Estimated by a model fitted to DFT

* ferroelectric orthorhombic hafnium oxide, boron-for-hafnium substitution next to a rhenium-for-hafnium substitution: surrogate HSE06 binding energy (energy released on pairing) for B_Hf²⁻ + Re_Hf⁴⁻ ⇌ (B_Hf–Re_Hf)⁶⁻ -0.3 eV